Estimates for ideal, clean interfaces

Ti2GaC(0001) covered by Mo2N(101); surrogate r2SCAN+rVV10; work of separation 4.43 J m-2
P63/mmc V2AlC(0001) on Fd-3m YNi2(111); surrogate r2SCAN+rVV10; work of separation 3.67 J m-2
Pnnm CuSe2(101) on Fm-3m Ir2P(100); surrogate r2SCAN+rVV10; work of separation 2.96 J m-2
Ti2N(110) covered by Ti5Te4(110); surrogate r2SCAN+rVV10; work of separation 2.15 J m-2